Approximate values from a learned model for materials that may not exist (not first-principles results)

ML-r²SCAN+rVV10 gives glassy Nb0.74Hf0.15Zr0.11O1.724N0.431 (remark: a learned potential made the glass) a material density of 5.58 g/cc. ML-r²SCAN gives Ba4O3H2 in Cmce a bulk modulus B of 46.1 GPa. ML-r²SCAN+rVV10 gives Cs2PoCl6 in Fm-3m an effective mass of holes of 2.60 m_0. ML-r²SCAN predicts that glassy 73MgO·23GeO2·4ZrO2 (remark: a learned potential made the glass) has a static relative permittivity of 10.6. ML-r²SCAN+rVV10 gives a film of orthorhombic YCrO3(110) on cubic CoSi2(111) (remark: this method failed a lab check) an interfacial work of separation of 2.14 J/m². ML-r²SCAN+rVV10 predicts that Li6B6Ru2Rh in R-3m has an estimated Eg of 0.00 eV. ML-r²SCAN gives BiGd2LiMoO20W4 in P-1 an electron effective mass of 8.9 m_0. ML-r²SCAN+rVV10 predicts that CaCl6Zn2 in C2/m has an electron effective mass of 0.50 m_0. ML-HSE06 predicts that MoN2O8 in P21/c has an estimated Eg of 4.29 eV. an ML model of a dielectric-dependent hybrid with spin–orbit coupling gives the KTaO3/CaTi0.5Zr0.5O3 heterojunction grown on BiScO3(001) (remark: this method failed a lab check) a conduction band offset ΔEc (positive if lower in KTaO3) of 0.77 eV. an ML model of a dielectric-dependent hybrid with spin–orbit coupling predicts that the β-Al0.25In0.5Ga1.25O3/β-Ga1.25Al0.75O3 heterojunction grown on β-Al0.25In0.25Ga1.5O3(010) (remark: this method failed a lab check) has a valence band offset ΔEv (positive if lower in β-Al0.75Ga1.25O3) of 0.09 eV. ML-r²SCAN gives InGaAs2(110) with a V3B2 overlayer an interfacial energy of 1.52 J/m².